Output of a DFT surrogate (not calculations)

an ML model of a dielectric-dependent hybrid+SOC run on La0.5Y0.5ScO3/Ba0.5Sr0.5TiO3 heterostructure grown on BaSn0.25Ti0.75O3(001) (remark: this method failed a lab check) finished: conduction-band edge of the second layer above that of the first layer = -2.68 eV
an ML model of a dielectric-dependent hybrid+SOC run on KTaO3/PbZrO3 heterostructure grown on PrScO3(001) (remark: this method failed a lab check) finished: conduction-band edge of the second layer above that of the first layer = 0.53 eV
an ML model of a dielectric-dependent hybrid+SOC run on β-(Al0.75Ga0.25)2O3/β-AlIn0.5Ga0.5O3 heterostructure grown on β-Al0.5In0.25Ga1.25O3(010) (remark: this method failed a lab check) finished: conduction-band edge of the second layer above that of the first layer = -1.39 eV
an ML model of a dielectric-dependent hybrid+SOC run on β-Al0.5In0.25Ga1.25O3/β-Al1.5In0.25Ga0.25O3 on β-AlGaO3(001) (remark: this method failed a lab check) finished: conduction-band edge of the second layer above that of the first layer = 0.72 eV
an ML model of a dielectric-dependent hybrid+SOC run on β-(Al0.75In0.25)2O3/β-(Al0.625Ga0.375)2O3 heterostructure grown on β-Ga2O3(010) (remark: this method failed a lab check) finished: conduction-band edge of the second layer above that of the first layer = 0.49 eV
an ML model of a dielectric-dependent hybrid+SOC run on Ba0.5Sr0.5HfO3/K0.5Ag0.5NbO3 on Ba0.5Sr0.5HfO3(001) (remark: this method failed a lab check) finished: conduction-band edge of the second layer above that of the first layer = -2.59 eV
an ML model of a dielectric-dependent hybrid+SOC run on La0.5Y0.5GaO3/NaTaO3 on BaSn0.5Ti0.5O3(001) (remark: this method failed a lab check) finished: conduction-band edge of the second layer above that of the first layer = -1.50 eV
an ML model of a dielectric-dependent hybrid+SOC run on β-In0.5Ga1.5O3/β-Al1.25In0.5Ga0.25O3 on β-Al0.25Ga1.75O3(001) (remark: this method failed a lab check) finished: conduction-band edge of the second layer above that of the first layer = 0.78 eV
an ML model of a dielectric-dependent hybrid+SOC run on β-Al1.25In0.5Ga0.25O3/β-AlIn0.5Ga0.5O3 heterostructure grown on β-Al1.25In0.25Ga0.5O3(−201) (remark: this method failed a lab check) finished: conduction-band edge of the second layer above that of the first layer = -0.34 eV
an ML model of a dielectric-dependent hybrid+SOC run on Ba0.5Pb0.5SnO3/YInO3 heterostructure grown on LSAT(001) (remark: this method failed a lab check) finished: conduction-band edge of the second layer above that of the first layer = 1.75 eV
an ML model of a dielectric-dependent hybrid+SOC run on NaTa0.5Nb0.5O3/La0.5Bi0.5GaO3 heterostructure grown on KTa0.5Nb0.5O3(001) (remark: this method failed a lab check) finished: conduction-band edge of the second layer above that of the first layer = 1.09 eV
an ML model of a dielectric-dependent hybrid+SOC run on La0.5Y0.5Sc0.25In0.75O3/La0.5Bi0.5In0.5Y0.5O3 heterostructure grown on Ba0.5Ca0.5ZrO3(001) (remark: this method failed a lab check) finished: conduction-band edge of the second layer above that of the first layer = -0.43 eV
an ML model of a dielectric-dependent hybrid+SOC run on NaSbO3/PbTi0.75Ge0.25O3 heterostructure grown on SrTiO3(001) (remark: this method failed a lab check) finished: conduction-band edge of the second layer above that of the first layer = 1.11 eV
an ML model of a dielectric-dependent hybrid+SOC run on SrHf0.25Sn0.75O3/KTa0.5Nb0.5O3 heterostructure grown on BaTiO3(001) (remark: this method failed a lab check) finished: conduction-band edge of the second layer above that of the first layer = -1.70 eV
an ML model of a dielectric-dependent hybrid+SOC run on SrZr0.25Ti0.75O3/KTa0.75Sb0.25O3 heterostructure grown on KTa0.75Sb0.25O3(001) (remark: this method failed a lab check) finished: conduction-band edge of the second layer above that of the first layer = 0.01 eV
an ML model of a dielectric-dependent hybrid+SOC run on Sr0.5Pb0.5Zr0.5Hf0.5O3/LaAl0.5Y0.5O3 heterostructure grown on Y0.5Bi0.5Sc0.25Lu0.75O3(001) (remark: this method failed a lab check) finished: conduction-band edge of the second layer above that of the first layer = 1.78 eV
an ML model of a dielectric-dependent hybrid+SOC run on LaAl0.5Sc0.5O3/Y0.5Bi0.5Al0.25Sc0.75O3 on AgNbO3(001) (remark: this method failed a lab check) finished: conduction-band edge of the second layer above that of the first layer = -1.26 eV
an ML model of a dielectric-dependent hybrid+SOC run on La0.5Bi0.5Sc0.5In0.5O3/Sr0.5Pb0.5Hf0.25Ti0.75O3 heterostructure grown on LaScO3(001) (remark: this method failed a lab check) finished: conduction-band edge of the second layer above that of the first layer = -1.20 eV
an ML model of a dielectric-dependent hybrid+SOC run on YScO3/LaGa0.5Sc0.5O3 heterostructure grown on KTaO3(001) (remark: this method failed a lab check) finished: conduction-band edge of the second layer above that of the first layer = -0.01 eV
an ML model of a dielectric-dependent hybrid+SOC run on KNbO3/PbTiO3 on BiAl0.75Sc0.25O3(001) (remark: this method failed a lab check) finished: conduction-band edge of the second layer above that of the first layer = 0.62 eV
an ML model of a dielectric-dependent hybrid+SOC run on NaSbO3/K0.5Na0.5NbO3 heterostructure grown on NaNbO3(001) (remark: this method failed a lab check) finished: conduction-band edge of the second layer above that of the first layer = 0.41 eV
an ML model of a dielectric-dependent hybrid+SOC run on K0.5Ag0.5Ta0.75Nb0.25O3/Ba0.5Sr0.5TiO3 heterostructure grown on La0.5Bi0.5ScO3(001) (remark: this method failed a lab check) finished: conduction-band edge of the second layer above that of the first layer = 0.01 eV
an ML model of a dielectric-dependent hybrid+SOC run on Sr0.5Ca0.5TiO3/K0.5Na0.5TaO3 heterostructure grown on KTaO3(001) (remark: this method failed a lab check) finished: conduction-band edge of the second layer above that of the first layer = 0.01 eV
an ML model of a dielectric-dependent hybrid+SOC run on Y0.5Bi0.5InO3/BiScO3 heterostructure grown on LaScO3(001) (remark: this method failed a lab check) finished: conduction-band edge of the second layer above that of the first layer = -0.70 eV